A fitted model's guesses for known or invented materials (not first-principles results):

formula  symmetry  case  method  remark  result
BaPt(PO4)2  C2/m  -  ML-DFT-HSE06  -  high-frequency dielectric constant 3.3
a-Sn$_{24.6}$In$_{7.7}$Ga$_{2.8}$O$_{64.9}$  -  -  ML-r2SCAN+rVV10  a learned potential made the glass  material density 6.6 g/cc
monoclinic In$_{2}$Te$_{3}$ (diindium tritelluride)  Cc  In interstitial (In$_{\mathrm{i}}$)  ML-r2SCAN+rVV10 with HSE06 band edges  further charges may be stable  E(-1/0) - E$_{VBM}$ 1.3 eV
monoclinic Pd$_{8}$Ga$_{2}$Se  C2/m  -  ML-DFT-r2SCAN  -  plasma frequency 3.9 eV
Ca3Sc12GeSe8  Pnma  (210) surface  ML-r2SCAN+rVV10  -  surface energy per unit area 1.0 J m-2
β-(Al$_{x}$Ga$_{1-x}$)$_{2}$O$_{3}$ (x = 0.25)/β-(Y$_{x}$Sc$_{1-x}$)$_{2}$O$_{3}$ (x = 0.125) interface, coherently strained to ($\bar{2}$01)-oriented β-Ga$_{2}$O$_{3}$  -  -  an ML model of a dielectric-dependent hybrid + SOC  this method failed a lab check  ΔE$_{c}$ (β-Y$_{0.25}$Sc$_{1.75}$O$_{3}$ relative to β-Al$_{0.5}$Ga$_{1.5}$O$_{3}$) 1.2 eV
a-P$_{13.3}$Al$_{11.5}$Lu$_{8.7}$Pb$_{1.4}$O$_{65}$  -  -  ML-r2SCAN+rVV10  a learned potential made the glass  material density 4.6 g/cc
trigonal Ba$_{4}$Ca$_{3}$La$_{9}$Mg$_{12}$Al$_{4}$  P$\bar{3}$m1  -  ML-DFT-r2SCAN  -  estimated energy gap 0.0 eV
a-Ti$_{27.3}$Hf$_{6}$O$_{66.7}$  -  -  ML-r2SCAN with HSE06's shift  a learned potential made the glass; this method failed a lab check  estimated Tauc gap energy E$_{T}$ 4.1 eV
monoclinic Y$_{2}$O(CN$_{2}$)$_{2}$  C2/c  -  ML-DFT-r2SCAN  -  shear modulus G 52 GPa
hexagonal CsHg$_{2}$O$_{2}$I  P6$_{2}$22  -  ML-DFT-r2SCAN  -  electron effective mass m* 0.5 m0
a-GeTeSe (atomic ratio Ge:Te:Se = 7:47:46)  -  -  ML-r2SCAN+rVV10  a learned potential made the glass  elastic modulus (E) 17 GPa